# Values estimated by a neural network for real and hypothetical materials (not first-principles results)

compound  symmetry  case  theory  remark  result
ScNbO7  I4/mmm, #139  -  ML-HSE06+D3  -  estimated E_g 3.2 eV
MgTiNiIr  F-43m, #216  -  ML-r²SCAN  -  shear modulus of elasticity 52 GPa
amorphous As88Y7Ta5 oxide  -  -  ML-r²SCAN  a learned potential made the glass  estimated E_g including tail states 3.3 eV
InP (indium phosphide)  F-43m, #216  magnesium at the indium position  ML-DD-RSH-CAM  further charges may be stable  (0/-) CTL above the VBM 0.0 eV
NbFeSi2  Immm, #71  -  ML-r²SCAN  -  estimated E_g 0.0 eV
Y8Zr5O22  Amm2, #38  -  ML-r2SCAN0  -  ε_s 16
Y5Cu3  P63/mcm  Y migration by the vacancy mechanism, path: the easiest  ML-r2SCAN on a learned potential's paths  -  E_m 0.5 eV
GaN(000-1) covered by HfB2  -  -  ML-r2SCAN with HSE06 band edges  this method failed a lab check  n-type Schottky barrier height 0.4 eV
GaIn2S4  C2/m  (100) surface  an ML model of the study of adsorption in HSE06 (starting from r2SCAN+rVV10's structures)  -  HSE06 ΔE_ads(S) 0.8 eV
stack with a mixed oxide of gallium (50%) and holmium (50%) between amorphous SiO2 and amorphous HfO2  -  -  ML-r²SCAN  a learned potential made the glass; this method failed a lab check; the HfO2 is largely crystalline  Vth change -0.15 V
Cd2C3O  Cmce, #64  -  ML-r²SCAN  -  ε_s 12
Y2Te2S  C2/c  -  ML-r2SCAN+rVV10  -  K_0 47 GPa